Predictions of a model fitted to DFT for possibly hypothetical materials (not simulated directly)

an ML model of a learned potential run on amorphous As17Si8Se56Te19 finished: mass per unit volume = 4.3 g/cm^3
ML-r2SCAN run on BiZn2VO6 (P-1), neutral O vacancy, O-rich finished: formation energy E_f = 4.1 eV
ML-r2SCAN+rVV10 run on amorphous Si73Zr13Al14 oxide (remark: a learned potential made the glass) finished: density (d) = 2.6 g/cm^3
ML-r2SCAN run on amorphous SiO2/HfO2 with an oxide layer of 50% Rb and 50% Tb (remark: a learned potential made the glass; this method failed a lab check; the HfO2 is largely crystalline) finished: ΔVt = -1.21 V